Approximate values from a learned model for possibly hypothetical materials:

We ran ML-r2SCAN on melt-quenched amorphous Al34.5La4.8Y4.4O38.3N18 (remark: a learned potential made the glass) and found that its static dielectric constant is 12.5.